Output of a DFT surrogate for real and hypothetical materials

In0.1875Ga0.8125As0.1875Sb0.8125/AlGaSb (Al fraction 0.6875), (001) orientation, at the in-plane lattice constant of InAs0.5625P0.4375; ML-HSE06 + SOC (remark: this method failed a lab check); band offset VBM(In0.1875Ga0.8125As0.1875Sb0.8125) − VBM(Al0.6875Ga0.3125Sb): 0.22 eV
Al0.0625Ga0.9375As0.5Sb0.5/AlAs, (001) orientation, at the in-plane lattice constant of InP; ML-HSE06 + SOC (remark: this method failed a lab check); band offset VBM(Al0.0625Ga0.9375As0.5Sb0.5) − VBM(AlAs): 0.80 eV
In0.25Ga0.75As0.3125Sb0.6875/In0.25Al0.75As0.5625Sb0.4375, (001) orientation, at the in-plane lattice constant of In0.875Al0.125As; ML-HSE06 + SOC (remark: this method failed a lab check); band offset VBM(In0.25Ga0.75As0.3125Sb0.6875) − VBM(In0.25Al0.75As0.5625Sb0.4375): 0.51 eV
InAs/GaAsSb (Sb fraction 0.5), (001) orientation, at the in-plane lattice constant of In0.0625Al0.9375Sb; ML-HSE06 + SOC (remark: this method failed a lab check); band offset VBM(InAs) − VBM(GaAs0.5Sb0.5): -0.44 eV
Al0.0625Ga0.9375As0.1875Sb0.8125/In0.1875Al0.625Ga0.1875As0.25Sb0.75, (001) orientation, at the in-plane lattice constant of GaSb; ML-HSE06 + SOC (remark: this method failed a lab check); band offset VBM(Al0.0625Ga0.9375As0.1875Sb0.8125) − VBM(In0.1875Al0.625Ga0.1875As0.25Sb0.75): 0.32 eV
AlGaP (Al fraction 0.625)/MgS, (110) orientation, at the in-plane lattice constant of GaAs; ML-HSE06 + SOC (remark: this method failed a lab check); band offset VBM(Al0.625Ga0.375P) − VBM(MgS): 2.11 eV
AlGaSb (Al fraction 0.9375)/CdS, (001) orientation, at the in-plane lattice constant of InP; ML-HSE06 + SOC (remark: this method failed a lab check); band offset VBM(Al0.9375Ga0.0625Sb) − VBM(CdS): 1.92 eV
SiGe (Ge fraction 0.125)/Ge, (001) orientation, at the in-plane lattice constant of Si0.75Ge0.25; ML-HSE06 + SOC (remark: this method failed a lab check); band offset VBM(Si0.875Ge0.125) − VBM(Ge): -0.87 eV
InAlP (In fraction 0.25)/In0.1875Al0.6875Ga0.125P, (001) orientation, at the in-plane lattice constant of In0.375Al0.625As; ML-HSE06 + SOC (remark: this method failed a lab check); band offset VBM(In0.25Al0.75P) − VBM(In0.1875Al0.6875Ga0.125P): -0.07 eV
In0.0625Al0.9375P/In0.0625Ga0.9375As0.4375P0.5625 on ZnSe(110); ML-HSE06 + SOC (remark: this method failed a lab check); band offset VBM(In0.0625Al0.9375P) − VBM(In0.0625Ga0.9375As0.4375P0.5625): -0.72 eV
GaAsSb (Sb fraction 0.3125)/InAlAs (In fraction 0.3125), (001) orientation, at the in-plane lattice constant of AlP; ML-HSE06 + SOC (remark: this method failed a lab check); band offset VBM(GaAs0.6875Sb0.3125) − VBM(In0.3125Al0.6875As): 0.77 eV
In0.375Ga0.625As0.8125Sb0.1875/Al0.0625Ga0.9375As0.4375Sb0.5625, (001) orientation, at the in-plane lattice constant of InP; ML-HSE06 + SOC (remark: this method failed a lab check); band offset VBM(In0.375Ga0.625As0.8125Sb0.1875) − VBM(Al0.0625Ga0.9375As0.4375Sb0.5625): -0.19 eV
AlAs0.9375P0.0625/GaAs0.9375Sb0.0625 on MgS0.875Se0.125(110); ML-HSE06 + SOC (remark: this method failed a lab check); band offset VBM(AlAs0.9375P0.0625) − VBM(GaAs0.9375Sb0.0625): -0.73 eV
InAs/In0.8125Al0.1875As0.9375P0.0625, (001) orientation, at the in-plane lattice constant of In0.25Al0.75As; ML-HSE06 + SOC (remark: this method failed a lab check); band offset VBM(InAs) − VBM(In0.8125Al0.1875As0.9375P0.0625): 0.19 eV
Si/Si on Si(001); ML-HSE06 + SOC (remark: this method failed a lab check); band offset VBM(first layer) − VBM(second layer): 0.00 eV
Al0.25Ga0.75As0.6875P0.3125/GaAs on GaAs(110); ML-HSE06 + SOC (remark: this method failed a lab check); band offset VBM(Al0.25Ga0.75As0.6875P0.3125) − VBM(GaAs): -0.24 eV